Estimates from a network trained on simulations for real and hypothetical materials (not calculations):

- melt-quenched amorphous Si0.63Nb0.3Zr0.07O2.15: ML-DFT (r2SCAN) (remark: a learned potential made the glass) static dielectric constant 7.27
- melt-quenched amorphous Al0.59W0.35Hf0.06O2.05: ML-DFT (r2SCAN) (remark: a learned potential made the glass) static dielectric constant 8.9
- amorphous Hf87P13 oxynitride with 8% N: ML-DFT (r2SCAN) (remark: a learned potential made the glass) static dielectric constant 17.0
- melt-quenched amorphous Ti0.37Nb0.33Zr0.3O2.17: ML-DFT (r2SCAN) (remark: a learned potential made the glass) static dielectric constant 25.8
- melt-quenched amorphous tin zinc indium oxide (Zn/(Sn+Zn+In) = 0.16, In/(Sn+Zn+In) = 0.04): ML-DFT (r2SCAN) (remark: a learned potential made the glass) static dielectric constant 14.7
- melt-quenched amorphous Si7N3 (density 2.377 g/cm³): ML-DFT (r2SCAN) (remark: a learned potential made the glass) static dielectric constant 13.4
- a-Ni0.84Al0.16 (density 2.267 g/cm³): ML-DFT (r2SCAN) (remark: a learned potential made the glass) static dielectric constant 15.6
- melt-quenched amorphous indium phosphorus oxynitride (In0.86P0.14O1.172N0.312): ML-DFT (r2SCAN) (remark: a learned potential made the glass) static dielectric constant 17.0
- amorphous P24Sb4S40Te32: ML-DFT (r2SCAN) (remark: a learned potential made the glass) static dielectric constant 16.8
- amorphous In49Si28W23 oxide: ML-DFT (r2SCAN) (remark: a learned potential made the glass) static dielectric constant 10.8
- amorphous Zn53W24In15Si8 oxide: ML-DFT (r2SCAN) (remark: a learned potential made the glass) static dielectric constant 12.6
- melt-quenched amorphous Se0.34P0.34Ge0.32: ML-DFT (r2SCAN) (remark: a learned potential made the glass) static dielectric constant 14.1
- melt-quenched amorphous silicon barium oxynitride (Si0.88Ba0.12O0.372N1.005): ML-DFT (r2SCAN) (remark: a learned potential made the glass) static dielectric constant 8.8
- melt-quenched amorphous Se0.37Sb0.34Ge0.29: ML-DFT (r2SCAN) (remark: a learned potential made the glass) static dielectric constant 27.3
- melt-quenched amorphous Si0.62B0.24La0.14O1.81: ML-DFT (r2SCAN) (remark: a learned potential made the glass) static dielectric constant 6.01
- amorphous Al59Si41 oxynitride with 30% N: ML-DFT (r2SCAN) (remark: a learned potential made the glass) static dielectric constant 7.9
- amorphous Si77Y18Ca5 oxynitride with 55% N: ML-DFT (r2SCAN) (remark: a learned potential made the glass) static dielectric constant 9.8
- melt-quenched amorphous BYOx (B:Y = 96:4): ML-DFT (r2SCAN) (remark: a learned potential made the glass) static dielectric constant 4.05
- amorphous Hf44Al43Zr13 oxide: ML-DFT (r2SCAN) (remark: a learned potential made the glass) static dielectric constant 15.5
- amorphous Te84Ag16 oxide: ML-DFT (r2SCAN) (remark: a learned potential made the glass) static dielectric constant 23.9
- melt-quenched amorphous S0.81Sb0.09As0.05Ge0.05: ML-DFT (r2SCAN) (remark: a learned potential made the glass) static dielectric constant 7.6
- melt-quenched amorphous Si0.73H0.18O0.09 (density 2.402 g/cm³): ML-DFT (r2SCAN) (remark: a learned potential made the glass) static dielectric constant 14.4
- melt-quenched amorphous Sc0.37Ba0.24Nb0.22Pb0.17O1.51: ML-DFT (r2SCAN) (remark: a learned potential made the glass) static dielectric constant 18.7
- amorphous As43Se39S18: ML-DFT (r2SCAN) (remark: a learned potential made the glass) static dielectric constant 10.6